{"compound": "hexagonal N6TaTi2Zr3", "space_group": "P-6m2, No. 187", "method": "ML-r2SCAN meta-GGA", "energy of formation [eV per atom]": -1.77}